Estimates for ideal, clean interfaces

{"formula": "rhombohedral LaAlO3 (10-14) on a TaRuSb (110) substrate", "xc": "ML-r2SCAN+rVV10", "work of separation per unit area [J m⁻²]": 1.43}
{"formula": "MgB2 (0001) on an Al (110) substrate", "xc": "ML-r2SCAN+rVV10", "work of separation per unit area [J m⁻²]": 3.3}